{"formula": "Ga2SnS", "sg": "I-42d", "case": "(001) surface", "xc": "ML-DFT (r2SCAN)", "ionization potential (IP) [eV]": 4.83}
{"formula": "(001) Al₂K₂Se₃ surface", "sg": "Pnma, #62", "xc": "ML-r2SCAN+rVV10", "ionization potential (IP) [eV]": 3.87}
{"formula": "(001) TiGeO₄ surface", "sg": "I4₁/a, #88", "xc": "ML-DFT (r2SCAN)", "ionization potential (IP) [eV]": 8.00}
{"formula": "yttrium orthoborate (YBO₃)", "sg": "Pnma, #62", "case": "(301) facet", "xc": "ML-DFT (r2SCAN)", "ionization potential (IP) [eV]": 6.29}
{"formula": "(201) Mg₂AlO₅In surface", "sg": "Pbam, #55", "xc": "ML-r2SCAN+rVV10", "ionization potential (IP) [eV]": 5.75}
{"formula": "bismuth vanadium tetraoxide (BiVO₄)", "sg": "Pnma, #62", "case": "(101) facet", "xc": "ML-DFT (r2SCAN)", "ionization potential (IP) [eV]": 6.43}
{"formula": "(110) FeLi₂P₂O₇ surface", "sg": "P2₁, #4", "xc": "ML-DFT-PBEsol", "ionization potential (IP) [eV]": 4.14}
{"formula": "Ca2SeS", "sg": "Pmmn", "case": "(010) surface", "xc": "ML-DFT (r2SCAN)", "ionization potential (IP) [eV]": 4.87}
{"formula": "barium metatantalate (BaTa₂O₆)", "sg": "P4/m, #83", "case": "(121) facet", "xc": "ML-DFT (r2SCAN)", "ionization potential (IP) [eV]": 6.32}
{"formula": "(100) BeHg₂S₃ surface", "sg": "Cmc2₁, #36", "xc": "ML-r2SCAN+rVV10", "ionization potential (IP) [eV]": 6.12}
{"formula": "(10-11) GaCdAsSe surface", "sg": "R3, #146", "xc": "ML-DFT (r2SCAN)", "ionization potential (IP) [eV]": 5.43}
{"formula": "Ag2WO4", "sg": "C2", "case": "(100) surface", "xc": "ML-DFT (r2SCAN)", "ionization potential (IP) [eV]": 5.97}
{"formula": "MgCdSe2", "sg": "Pmn21", "case": "(010) surface", "xc": "ML-r2SCAN+rVV10", "ionization potential (IP) [eV]": 6.38}
{"formula": "(100) Ca₂TeOsO₆ surface", "sg": "P2₁/c, #14", "xc": "ML-DFT (r2SCAN)", "ionization potential (IP) [eV]": 3.65}
{"formula": "dimagnesium silicate (Mg₂SiO₄)", "sg": "P-3m1, #164", "case": "(01-13) facet", "xc": "ML-DFT (r2SCAN)", "ionization potential (IP) [eV]": 5.48}
{"formula": "(041) Co₃FeO₆ surface", "sg": "C2, #5", "xc": "ML-DFT (r2SCAN)", "ionization potential (IP) [eV]": 5.62}
{"formula": "(101) GaSiSbO₆ surface", "sg": "P-42₁m, #113", "xc": "ML-DFT (r2SCAN)", "ionization potential (IP) [eV]": 7.87}
{"formula": "(10-1) Mn₃BaS₄ surface", "sg": "P2₁/m, #11", "xc": "ML-DFT (r2SCAN)", "ionization potential (IP) [eV]": 4.46}
{"formula": "H5Sb3O10", "sg": "P-1", "case": "(01-1) surface", "xc": "ML-r2SCAN+rVV10", "ionization potential (IP) [eV]": 7.63}
{"formula": "(211) ZrTiPb₂O₆ surface", "sg": "Fm-3m, #225", "xc": "ML-DFT (r2SCAN)", "ionization potential (IP) [eV]": 5.86}
{"formula": "(10-2) Zr₂BeO₅ surface", "sg": "P2₁/c, #14", "xc": "ML-DFT (r2SCAN)", "ionization potential (IP) [eV]": 6.93}
{"formula": "(11-1) MgP₂ surface", "sg": "C2/c, #15", "xc": "ML-DFT (r2SCAN)", "ionization potential (IP) [eV]": 4.51}
{"formula": "ZnSe", "sg": "P42/m", "case": "(121) surface", "xc": "ML-DFT (r2SCAN)", "ionization potential (IP) [eV]": 6.09}
{"formula": "(010) In₃LaN₄ surface", "sg": "Cm, #8", "xc": "ML-DFT (r2SCAN)", "ionization potential (IP) [eV]": 4.07}